Machine-learning estimates, not calculations

| Crystal | Space group | System | Theory | Remark | Result |
|---|---|---|---|---|---|
| wurtzite ZnO | P63mc | C_i interstitial beside Zr at a Zn site | ML-estimated HSE06 | shallow levels aren't counted | E_C − ε(+3/+2) 2 eV |
| 4H-SiC | - | nearest-neighbour pair of substitutional Ga on the C site and the N-on-Si substitution | ML-predicted HSE06 | shallow levels aren't counted | transition level above valence band (-1/-2) 3.09 eV |
| crystalline InGaZnO4, with Ga and Zn ordered in rows | - | nearest-neighbor pair of interstitial H and a Sr_Ga substitution | ML-predicted HSE06 | shallow levels aren't counted | +1/0 level relative to the VBM 0.42 eV |
| α-quartz SiO2 | - | vacancy left by a missing Si atom immediately neighbouring substitutional C on the O site | estimated HSE06 | - | equilibrium binding energy at mid-gap 6.77 eV |
| monoclinic ZrO2 | P21/c | first-neighbour pair formed by substitutional Cl on the O site and an interstitial Co atom | surrogate HSE06 | shallow levels aren't counted | -1/-2 level relative to the VBM 5.09 eV |
| diamond cubic Si | Fd-3m | copper atom at an interstitial site next to an iron interstitial | ML-predicted HSE06 | shallow levels aren't counted | ε(+2/+1) above the valence band maximum 0.29 eV |
| HfSiO4 | I41/amd | Cu_i with charge 0, zircon-type | ML-estimated r2SCAN | - | migration enthalpy 0.14 eV |
| germanium | - | nearest-neighbour pair of the Te-on-Ge substitution and Bi at a site normally held by Ge | surrogate HSE06 | - | binding energy for all-neutral constituents 0.33 eV |
| alpha-quartz GeO2 | P3121 | O_Ge-Cr_i pair | estimated HSE06 | - | charge-conserving binding energy for O_Ge(-2) + Cr_i(0) → O_Ge–Cr_i(-2) 3.93 eV |
| α-Al2O3 | R-3c | Y_Al-Mn_i pair | ML-HSE06 | shallow levels aren't counted | location of ε(+3/+2) above the valence band edge 1.74 eV |
| HfZrO4 | Pc | As at a site normally held by O next to one Sc atom in place of a host Hf atom, an ordered alloy | estimated HSE06 | - | binding energy at E_F = the host's own trapped hole's level 1.49 eV |
| wurtzite AlN | - | Si on N's site next to a vacancy of N | ML-HSE06 | - | binding energy for E_F pinned at the conduction band's bottom 0.53 eV |